Task: estimate the ML-r2SCAN+rVV10 shifted to the HSE06 gap result for Cs8Au3HBr4 (R-3m).
Answer: direct absorption onset at α = 10 μm⁻¹ 3.6 eV

Task: estimate the ML-r²SCAN result for Ta2Ir3In (P4/mmm).
Answer: B/G 2.4